# Output of a DFT surrogate for known or invented materials (not calculations)

ML-r2SCAN with HSE06 band edges run on MoNi3 on InP(110) (remark: this method failed a lab check) finished: electron barrier = 0.30 eV
ML-r2SCAN with HSE06 band edges run on Nb4N5 on diamond(001) (remark: this method failed a lab check) finished: electron barrier = 4.26 eV
ML-r2SCAN with HSE06 band edges run on ZrIr₂/ZnO (101̄0) (remark: this method failed a lab check) finished: electron barrier = -0.27 eV
ML-r2SCAN with HSE06 band edges run on Pd5In3 on InGaAs2(110) (remark: this method failed a lab check) finished: electron barrier = 0.02 eV
ML-r2SCAN with HSE06 band edges run on VAu₂/β-Ga₂O₃ (100) (remark: this method failed a lab check) finished: electron barrier = 0.56 eV
ML-r2SCAN with HSE06 band edges run on Nb₃Pt/SiGe (110) (remark: this method failed a lab check) finished: electron barrier = 0.61 eV
ML-r2SCAN with HSE06 band edges run on LaZn₅/ZnO (0001) (remark: this method failed a lab check) finished: electron barrier = -0.79 eV
ML-r2SCAN with HSE06 band edges run on PtBi₂/AlGaAs₂ (001) (remark: this method failed a lab check) finished: electron barrier = 1.08 eV
ML-r2SCAN with HSE06 band edges run on ScIr₂/Si (110), with segregated S (remark: this method failed a lab check) finished: electron barrier = 0.46 eV
ML-r2SCAN with HSE06 band edges run on ScNi2Ga on CdTe(001) (remark: this method failed a lab check) finished: electron barrier = 0.10 eV
ML-r2SCAN with HSE06 band edges run on ErSb/Si (110), with segregated Hf (remark: this method failed a lab check; 4f levels left out) finished: electron barrier = 0.50 eV
ML-r2SCAN with HSE06 band edges run on NiGe on O-terminated diamond(001) (remark: this method failed a lab check) finished: electron barrier = 3.32 eV
ML-r2SCAN with HSE06 band edges run on Ti₃Cu₄/Ge (111) (remark: this method failed a lab check) finished: electron barrier = 0.48 eV
ML-r2SCAN with HSE06 band edges run on FePt/β-Ga₂O₃ (100) (remark: this method failed a lab check) finished: electron barrier = 0.70 eV
ML-r2SCAN with HSE06 band edges run on CuAl₂/AlGaN₂ (0001) (remark: this method failed a lab check) finished: electron barrier = 0.98 eV
ML-r2SCAN with HSE06 band edges run on Ti₃Pt/β-Ga₂O₃ (2̄01) (remark: this method failed a lab check) finished: electron barrier = -0.30 eV
ML-r2SCAN with HSE06 band edges run on Yb3Ge5 on ZnO(0001) (remark: this method failed a lab check) finished: electron barrier = -0.48 eV
ML-r2SCAN with HSE06 band edges run on La3In on AlGaSb2(001) (remark: this method failed a lab check) finished: electron barrier = 0.05 eV
ML-r2SCAN with HSE06 band edges run on BaGe/Si (111), with segregated F (remark: this method failed a lab check) finished: electron barrier = 0.68 eV
ML-r2SCAN with HSE06 band edges run on Y₅Sn₃/CdS (0001) (remark: this method failed a lab check) finished: electron barrier = -0.38 eV
ML-r2SCAN with HSE06 band edges run on IrGa on Si(111), with segregated La (remark: this method failed a lab check) finished: electron barrier = 0.52 eV
ML-r2SCAN with HSE06 band edges run on TiPt₈/ZnO (0001̄) (remark: this method failed a lab check) finished: electron barrier = 0.30 eV
ML-r2SCAN with HSE06 band edges run on TiH₂/CdZnTe₂ (001) (remark: this method failed a lab check) finished: electron barrier = 0.57 eV
ML-r2SCAN with HSE06 band edges run on CuAl/4H-SiC (0001̄) (remark: this method failed a lab check) finished: electron barrier = 2.50 eV
ML-r2SCAN with HSE06 band edges run on ScNiSi on SiGe(001) (remark: this method failed a lab check) finished: electron barrier = 0.44 eV
ML-r2SCAN with HSE06 band edges run on NbB/diamond (111) (remark: this method failed a lab check) finished: electron barrier = 4.26 eV
ML-r2SCAN with HSE06 band edges run on NbAu₂/4H-SiC (0001̄) (remark: this method failed a lab check) finished: electron barrier = 1.54 eV
ML-r2SCAN with HSE06 band edges run on YPt₃/InAlAs₂ (001) (remark: this method failed a lab check) finished: electron barrier = 0.52 eV
ML-r2SCAN with HSE06 band edges run on Nb3Ge on AlGaAs2(001) (remark: this method failed a lab check) finished: electron barrier = 0.86 eV
ML-r2SCAN with HSE06 band edges run on V₃Ir/AlN (0001̄) (remark: this method failed a lab check) finished: electron barrier = 2.38 eV
ML-r2SCAN with HSE06 band edges run on Ru2B3 on 4H-SiC(0001) (remark: this method failed a lab check) finished: electron barrier = 1.36 eV
ML-r2SCAN with HSE06 band edges run on AuSn/AlGaAs₂ (001) (remark: this method failed a lab check) finished: electron barrier = 1.03 eV